Estimated by a model fitted to DFT

- monoclinic HfO2 (space group P21/c), In on Hf's site next to La on Hf's site: ML-predicted HSE binding energy (positive if they attract) (In_Hf(-1) + La_Hf(-1) → In_Hf–La_Hf(-2)) -0.06 eV